{"compound": "C solute in Pt at 800 K", "method": "ML-r2SCAN meta-GGA", "grain boundary segregation free energy [eV]": -0.32}
{"compound": "Ru in Ta at 600 K", "method": "ML-r2SCAN meta-GGA", "grain boundary segregation free energy [eV]": -0.44}
{"compound": "Hf solute in Rh at 450 K", "method": "ML-r2SCAN meta-GGA", "grain boundary segregation free energy [eV]": -0.37}
{"compound": "Na solute in Mo at 500 K", "method": "ML-r2SCAN meta-GGA", "grain boundary segregation free energy [eV]": -1.19}
{"compound": "Ba in Cu at 450 K", "method": "ML-r2SCAN meta-GGA", "grain boundary segregation free energy [eV]": -2.33}
{"compound": "Sb solute in Cu at 650 K", "method": "ML-r2SCAN meta-GGA", "grain boundary segregation free energy [eV]": -0.72}
{"compound": "Tc solute in Pt at 500 K", "method": "ML-r2SCAN meta-GGA", "grain boundary segregation free energy [eV]": 0.01}
{"compound": "I solute in Ni at 700 K", "method": "ML-r2SCAN meta-GGA", "grain boundary segregation free energy [eV]": -1.31}
{"compound": "Tc-doped hcp-Co at 900 K", "method": "ML-r2SCAN meta-GGA", "grain boundary segregation free energy [eV]": -0.22}
{"compound": "In solute in Ni at 800 K", "method": "ML-r2SCAN meta-GGA", "grain boundary segregation free energy [eV]": -0.73}
{"compound": "C solute in Ni at 800 K", "method": "ML-r2SCAN meta-GGA", "grain boundary segregation free energy [eV]": -0.80}
{"compound": "Tl in Au at 750 K", "method": "ML-r2SCAN meta-GGA", "grain boundary segregation free energy [eV]": -0.37}
{"compound": "Sr solute in Ru at 500 K", "method": "ML-r2SCAN meta-GGA", "grain boundary segregation free energy [eV]": -1.68}
{"compound": "Cd solute in Al at 650 K", "method": "ML-r2SCAN meta-GGA", "grain boundary segregation free energy [eV]": -0.37}
{"compound": "O solute in Ag at 400 K", "method": "ML-r2SCAN meta-GGA", "grain boundary segregation free energy [eV]": -0.42}
{"compound": "Si solute in Ni at 600 K", "method": "ML-r2SCAN meta-GGA", "grain boundary segregation free energy [eV]": -0.40}